These calculated values have been blurred a little, so none is exact.

Note that the approximate DFT-r2SCAN (2-/1-) thermodynamic transition level above the valence band edge for an oxygen substitutional adjacent to a sulfur substitutional (O_C–S_C) in cubic diamond (carbon) (remark: O_C–S_C(-1) has rearranged away from the named sites; O_C–S_C(-2) has rearranged away from the named sites) is about 4.8 eV.
For an arsenic substitutional adjacent to a magnesium substitutional (As_C–Mg_C) in diamond (carbon), we find the approximate DFT-r2SCAN (0/1+) thermodynamic transition level above the valence band edge to be about 1.82 eV.
In this work, the (2-/1-) thermodynamic transition level above the valence band edge for Ga on Ge's site next to N on O's site in rutile GeO2 (P42/mnm) at the approximate DFT-r2SCAN level is 1.53 eV.
The (0/1+) thermodynamic transition level above the valence band edge obtained with approximate DFT-HSE06 for S on C's site next to Si on C's site in C (Fd-3m) is about 3.43 eV.
Next is tin replacing hafnium (Sn_Hf) in monoclinic hafnium oxide (P2₁/c, No. 14), where approximate DFT-HSE06 puts the (2-/0) thermodynamic transition level above the valence band edge at about 4.4 eV.
In approximate DFT-r2SCAN, the (1-/0) thermodynamic transition level above the valence band edge associated with an oxygen interstitial (Oᵢ) in low quartz (silica) is 3.28 eV.
The approximate DFT-r2SCAN (2-/0) thermodynamic transition level above the valence band edge for boron replacing silicon adjacent to copper at an interstitial site (B_Si–Cuᵢ) in low quartz (silica) (remark: the host may rearrange around B_Si–Cu_i(-2)) is 5.9 eV.
What does approximate DFT-HSE06 give for the (1-/0) thermodynamic transition level above the valence band edge of Ga on Al's site next to Mg on Al's site in α-Al2O3 (R-3c)? 0.08 eV.
Evaluating the (1+/2+) thermodynamic transition level above the valence band edge for La on Hf's site next to Si on Hf's site in HfO2 (Pca21) (remark: the host may rearrange around La_Hf–Si_Hf(+1); the host may rearrange around La_Hf–Si_Hf(+2)) with approximate DFT-HSE06 gives 0.60 eV.
Our approximate DFT-HSE06 estimate of the (0/1+) thermodynamic transition level above the valence band edge for gallium replacing titanium (Ga_Ti) in rutile titanium dioxide (remark: sensitive to the host's soft mode) is about 0.24 eV.
Using approximate DFT-HSE06, we find that the (0/1+) thermodynamic transition level above the valence band edge for magnesium replacing boron adjacent to hydrogen at an interstitial site (Mg_B–Hᵢ) in h-boron nitride is 0.8 eV.
Method: approximate DFT-HSE06; property: (0/1+) thermodynamic transition level above the valence band edge; structure: a single vacancy adjacent to hydrogen at an interstitial site (v_Ge–Hᵢ) in germanium-I (remark: at or just beyond a band edge in HSE06); value: about -0.28 eV.
For reference, the approximate DFT-r2SCAN (1-/0) thermodynamic transition level above the valence band edge for fluorine replacing oxygen adjacent to a missing oxygen atom (F_O–v_O) in monoclinic hafnium oxide (P2₁/c, No. 14) is 4.2 eV.
